Predictions of a model fitted to DFT for real and hypothetical materials (not calculations)

Formula, Space group, Theory, Spin polarization ratio at the Fermi level [%]
orthorhombic Y₃Cd₃NiRu₃Pt₃, Pnma, ML-DFT-r2SCAN, -13
hexagonal VCr₄Si₂B₇, P6/mmm, ML-DFT-r2SCAN, 3